Surrogate-model predictions

* AcH$_2$(110)/NaInSe$_2$(10$\bar{1}$4): ML-r2SCAN+rVV10 (remark: this method failed a lab check: work of separation) separation work 1.4 J/m²
* RbAu(110)/InVO$_4$(010): ML-r2SCAN+rVV10 separation work 0.8 J/m²
* tetragonal MoO$_2$(101)/KCl(110): ML-r2SCAN+rVV10 (remark: this method failed a lab check: work of separation) separation work 0.7 J/m²
* ErMg(100)/Ge$_4$As$_2$Te$_7$(0001): ML-r2SCAN+rVV10 (remark: this method failed a lab check: work of separation) separation work 2.7 J/m²
* Pm-3m TiRe(111) on P-3m1 Co2AlSi2(0001): ML-r2SCAN+rVV10 separation work 4.8 J/m²
* Fm-3m ScB12(111) on Cmce Ga(001): ML-r2SCAN+rVV10 separation work 2.4 J/m²
* LaSeF(10$\bar{1}$2)/CuInS$_2$(101): ML-r2SCAN+rVV10 separation work 0.7 J/m²
* Al(111)/Rb$_2$SnCl$_6$(100): ML-r2SCAN+rVV10 (remark: this method failed a lab check: work of separation) separation work 0.2 J/m²
* C2/m In2Ge2O7(010) on R-3m AgInO2(01-12): ML-r2SCAN+rVV10 separation work 1.4 J/m²
* P-3m1 SrZn2P2(0001) on P21/m HfS3(001): ML-r2SCAN+rVV10 separation work 0.4 J/m²
* Ta$_3$N$_5$(110) (pseudobrookite type)–Cr(110) interface: ML-r2SCAN+rVV10 (remark: this method failed its lab check) ideal work of separation (W$_{sep}$) 2.7 J/m²
* Hf$_3$Al$_3$C$_5$(0001)/Si(111): ML-r2SCAN+rVV10 (remark: this method failed a lab check: work of separation) separation work 3 J/m²
* Pnma Mg2SiO4(100) on I41/amd ZrSiO4(110): ML-r2SCAN+rVV10 separation work 0.8 J/m²
* P63/mcm Y5Si3(0001) on P6/mmm HfB2(0001): ML-r2SCAN+rVV10 separation work 3.7 J/m²
* IrGe(011)/Fe$_2$B(001): ML-r2SCAN+rVV10 separation work 3.3 J/m²
* Pbam Ru5Si3(010) on P63/mcm Hf5Si3(10-10): ML-r2SCAN+rVV10 separation work 4.9 J/m²